Rough figures, taken from calculations and perturbed at random

| crystal | space group | system | theory | remark | result |
|---|---|---|---|---|---|
| monoclinic hafnium(IV) oxide | - | Nb substitutional on Hf next to an In substitutional on Hf | approximate HSE06 | - | transition level below conduction band (-1/-2) 0.25 eV |
| β-gallium sesquioxide | C2/m | Ga vacancy defect next to a Ca substitutional on Ga | approximate HSE06 | Ca_Ga–v_Ga(-3) may not be converged; Ca_Ga–v_Ga can rearrange into a lower defect | transition level below conduction band (-1/-3) 1.31 eV |